ML-r2SCAN predicts that ScWPd6 intermetallic (P63/mmc) has a D(EF) of 0.436 per eV per atom. ML-r2SCAN+rVV10 gives Ti2Fe3Ga3 (P21/m) a D(EF) of 0.486 per eV per atom. ML-r2SCAN+rVV10 gives Au4GeBi2Ga (I4/mmm) a D(EF) of 0.425 per eV per atom. ML-r2SCAN predicts that scandium aluminum telluride (Sc6Al2Te) (P-3m1) has a D(EF) of 0.70 per eV per atom. ML-r2SCAN gives La2Sc3Al4Cu6Ir3Au (Cmm2) a D(EF) of 0.556 per eV per atom. ML-r2SCAN predicts that Ca6Ti7Ga2P2O9 (P4/mmm) has a D(EF) of 0.210 per eV per atom. ML-r2SCAN predicts that Ca2Ir4CuSb3 (P-4m2) has a D(EF) of 0.470 per eV per atom. ML-r2SCAN+rVV10 gives zirconium nickel gallium carbide (Zr3NiGaC4) (R3m) a D(EF) of 0.247 per eV per atom.